ML estimates for known or invented materials (not simulated directly).

amorphous Ti63Sc20Si17 oxide; ML-r2SCAN (remark: a learned potential made the glass); estimated Eg including tail states 2.97 eV
amorphous As52Y48 oxide; ML-HSE06 (remark: a learned potential made the glass); estimated Eg including tail states 4.84 eV
a-Ge₆Se₉₄; ML-r2SCAN+D3 (remark: a learned potential made the glass); estimated Eg excluding tail states 1.68 eV
amorphous Si59Al34Y7 oxynitride with 13% N; ML-HSE06 (remark: a learned potential made the glass); estimated Eg including tail states 4.90 eV
amorphous Ta₂O₅/La₂O₃-doped SiO₂ (15.7 mol% Ta₂O₅ and 4.8 mol% La₂O₃); ML-r2SCAN (remark: a learned potential made the glass); estimated Eg including tail states 4.06 eV
a-Si₀.₈₆Y₀.₁₄O₁.₉₃; ML-r2SCAN (remark: a learned potential made the glass); estimated Eg including tail states 4.92 eV
a-Mg₀.₄₇Si₀.₃₈Ta₀.₁₅OxNy (N/(N+O) = 0.35); ML-r2SCAN (remark: a learned potential made the glass); estimated Eg including tail states 3.00 eV
a-SiO₂-SrO-Ta₂O₅-Al₂O₃ (37.9 mol% SrO, 9.2 mol% Ta₂O₅ and 5.7 mol% Al₂O₃, balance SiO₂); ML-r2SCAN (remark: a learned potential made the glass); estimated Eg including tail states 4.19 eV
a-Si₀.₅₆Al₀.₃₇Ti₀.₀₇OxNy (N/(N+O) = 0.32); ML-HSE06 (remark: a learned potential made the glass); estimated Eg including tail states 3.37 eV
amorphous Al93Ta7 oxide; ML-r2SCAN (remark: a learned potential made the glass); estimated Eg including tail states 4.07 eV
amorphous Y50La25As25 oxynitride with 18% N; ML-r2SCAN (remark: a learned potential made the glass); estimated Eg including tail states 3.07 eV
a-Si₀.₈₁Ta₀.₁₉OxNy (N/(N+O) = 0.35); ML-r2SCAN (remark: a learned potential made the glass); estimated Eg including tail states 2.37 eV
a-SiO₂-La₂O₃-TiO₂ (17.6 mol% La₂O₃ and 8.2 mol% TiO₂, balance SiO₂); ML-HSE06 (remark: a learned potential made the glass); estimated Eg including tail states 5.11 eV
a-As₉S₈₂Si₉; ML-HSE06 (remark: a learned potential made the glass); estimated Eg excluding tail states 3.19 eV
amorphous Sc59Mg25Si16 oxide; ML-r2SCAN (remark: a learned potential made the glass); estimated Eg including tail states 4.10 eV
amorphous La42Si37Ta12Al9 oxide; ML-r2SCAN (remark: a learned potential made the glass); estimated Eg including tail states 4.36 eV